{"compound": "NbGeAsO6", "space_group": "P4_2nm", "method": "ML-r2SCAN+U", "Poisson's ratio ν": 0.299}
{"compound": "NiRbB9O15", "space_group": "R3c", "method": "ML-r2SCAN", "lattice vibrational free energy at 298 K [meV atom⁻¹]": 107}
{"compound": "Sr2MgCo3As4", "space_group": "P-4m2", "method": "ML-r2SCAN", "real permittivity ε′ at 633 nm": 0.8}
{"compound": "FrRbAs3", "space_group": "Fmmm", "system": "Si on Fr's site, in the growth that favours it most", "method": "ML-r2SCAN+rVV10 with HSE06 band edges", "remark": "further charges may be stable", "defect formation energy ΔHD,q (q = -1, EF = EV) [eV]": 2.65}
{"compound": "YAl12Ag3Ge9Ru12", "space_group": "C2/m", "method": "ML-r2SCAN", "largest spin magnetic moment in an atom-centered sphere [μ_B]": 0.31}
{"compound": "LiYSe2", "space_group": "Cc", "method": "ML-r2SCAN", "Debye temperature θD [K]": 286}
{"compound": "Ba2Sr3Ca", "space_group": "C2/c", "method": "ML-r2SCAN", "ρ × λ (worst axis) [×10⁻¹⁶ Ω m²]": 75}
{"compound": "C15H14Mg2O3", "space_group": "C2/c", "method": "ML-HSE06", "estimated band gap with SOC [eV]": 4.07}